A fitted model's guesses (not first-principles results)

ML-r2SCAN with HSE06 band edges predicts that interstitial N in ScGa2N3 (space group Pmn21) (remark: further charges may be stable) has a (1−/0) defect level above the top of the valence band of 2.11 eV.
ML-r²SCAN predicts that Nb3SI7 (space group C2/m) has a valence-band hole effective mass of 4.5 m0.
ML-r²SCAN gives La4V3SN8 (space group R-3m) a ΔEf of -1.44 eV/atom.
ML-r²SCAN gives the amorphous SiO2/HfO2 interface modified by an oxide layer of 50 at.% Gd and 50 at.% Th on a cation basis (remark: a learned potential made the glass; this method failed a lab check; the HfO2 is largely crystalline) a threshold-voltage change (ΔVTH) of -0.404 V.
ML-HSE06 with spin–orbit coupling gives the In0.5625Al0.1875Ga0.25P/InxGa1−xP (x = 0.4375) interface, (001) orientation, at the in-plane lattice constant of AlP (remark: this method failed a lab check) an electron barrier from In0.5625Al0.1875Ga0.25P into In0.4375Ga0.5625P of 0.07 eV.
ML-r²SCAN gives LaPdAuZn (space group R3m) a shear modulus of 27.7 GPa.
ML-r2SCAN on a learned potential's paths predicts that Te vacancy diffusion in LaRh2Zn2Te (space group P4/mmm) (path: the easiest) has a migration energy barrier of 1.54 eV.
ML-PBEsol gives Ti2SnSb3 (space group Pmmn) a resistivity ρ at 300 K of 53 micro-ohm cm.
ML-r2SCAN+rVV10 predicts that YPt2Cu3 (space group I4/mmm) has a shear modulus of 60 GPa.
ML-r2SCAN+rVV10 gives amorphous silicon boron strontium oxide (B/(Si+B+Sr) = 0.11, Sr/(Si+B+Sr) = 0.05) (remark: a learned potential made the glass) a gravimetric density of 2.31 g cm⁻³.
ML-r2SCANh gives Ce3Cu3Sb4 (space group I-43d) a static k value of 27.0.
ML-HSE06 with spin–orbit coupling predicts that the InxGa1−xP (x = 0.25)/Al0.375Ga0.625As0.5625Sb0.4375 interface, (001) orientation, at the in-plane lattice constant of InP (remark: this method failed a lab check) has an electron barrier from In0.25Ga0.75P into Al0.375Ga0.625As0.5625Sb0.4375 of 0.30 eV.
ML-r²SCAN predicts that La2AlAs3 (space group Pnma) has an estimated bandgap of 0.18 eV.
ML-r2SCAN+rVV10 predicts that a tetragonal Si3Ge (112) [diamond structure (110)]/brownmillerite-type Ca2Al2O5 (010) junction (remark: this method failed a lab check) has a work of separation W_sep of 1.99 J/m².
an ML model of a learned potential predicts that amorphous Ga–As–Te (5 at.% Ga, 14 at.% As and 81 at.% Te) has a specific mass of 5.64 g cm⁻³.
ML-r2SCAN+rVV10 gives MgSiGeSe5 (space group C2221) a ΔEf of -0.62 eV/atom.
ML-r²SCAN gives W–Nb–Zr glass (80 at.% W, 15 at.% Nb and 5 at.% Zr) (remark: a learned potential made the glass) a gravimetric density of 15.92 g cm⁻³.
ML-HSE06 on a learned potential's paths gives O vacancy diffusion in Pb2Hf3O8 (space group C2/m) (ion charge: -2, path: the easiest) a migration energy barrier of 0.81 eV.
ML-r2SCAN+D3 predicts that amorphous Si–As–Te (13 at.% Si, 29 at.% As and 58 at.% Te) (remark: a learned potential made the glass) has a formation energy E_f of 0.08 eV/atom.
ML-r²SCAN gives the (001) surface of Rb2Cr2O7 (space group P-1) (from the bulk band edges) a valence band maximum below the vacuum level of 7.03 eV.
ML-RPBE predicts that the (21-1) surface of In2As4O13 (space group P21/c) has an Ead of O using RPBE of 3.30 eV.
ML-r2SCAN+rVV10 gives a cubic NbN (100)/β-Mg2V2O7 (001) junction (remark: this method failed a lab check) a work of separation W_sep of 1.49 J/m².
ML-r²SCAN gives V_Nd^{0} in LiNd2Si2 (space group P4/mbm) (neodymium-rich environment) a formation energy of 3.68 eV.
ML-r2SCAN+rVV10 with HSE06 band edges predicts that monolayer Bi2Te3 on HfSiS (remark: this method failed a lab check) has an n-type barrier height of -0.31 eV.